CuAgBaF6 [Imm2] by ML-r²SCAN -> maximum sphere-projected spin moment 0.7 μ_B
CoMgKCl5 [C2/c] by ML-r2SCAN+U+rVV10 -> maximum sphere-projected spin moment 2.6 μ_B